{"compound": "ZrP2S6", "space_group": "Fdd2", "system": "substitutional As impurity at the S site", "method": "ML-HSE06", "remark": "further charges may be stable", "E(0/1+) - E_VBM [eV]": 0.92}
{"compound": "RbGaCr2O8", "space_group": "C2/m", "system": "N on O's site", "method": "ML-r2SCAN with HSE06 band edges", "remark": "further charges may be stable", "E(0/1+) - E_VBM [eV]": 1.11}
{"compound": "Nb3AcO9", "space_group": "C2/m", "system": "O vacancy", "method": "ML-DD-RSH-CAM", "remark": "further charges may be stable", "E(0/1+) - E_VBM [eV]": 4.30}
{"compound": "SrTe2O6", "space_group": "P-31m", "system": "Te on the Sr site", "method": "ML-DD-RSH-CAM", "remark": "further charges may be stable", "E(0/1+) - E_VBM [eV]": 2.67}
{"compound": "Ge2SiSb3", "space_group": "C2/m", "system": "Ge on Sb's site", "method": "ML-DD-RSH-CAM", "remark": "further charges may be stable", "E(0/1+) - E_VBM [eV]": 0.01}
{"compound": "HfLi2K2S4", "space_group": "C2/m", "system": "Li self-interstitial", "method": "ML-r2SCAN with HSE06 band edges", "remark": "further charges may be stable", "E(0/1+) - E_VBM [eV]": 2.33}
{"compound": "Cs4SnGeS6", "space_group": "P-6", "system": "interstitial Sn", "method": "ML-r2SCAN+rVV10 with HSE06 band edges", "remark": "further charges may be stable", "E(0/1+) - E_VBM [eV]": 1.63}
{"compound": "SrS3", "space_group": "P-421m", "system": "As on S's site", "method": "ML-HSE06", "remark": "further charges may be stable", "E(0/1+) - E_VBM [eV]": 0.55}